Estimated by a model fitted to DFT

4H-SiC (space group P63mc), Mn interstitial beside a K interstitial by surrogate HSE06 => binding energy (positive if they attract) (between neutral defects) 0.89 eV
monoclinic HfO2 (space group P21/c), Ta-on-Hf substitution with I substituting for O as its nearest neighbour by estimated HSE06 => binding energy at E_F = the conduction band's bottom 0.91 eV
monoclinic ZrO2, complex of Ti on the Zr site and a C_i interstitial by estimated HSE06 => binding energy of the pair in charge state +2 1.02 eV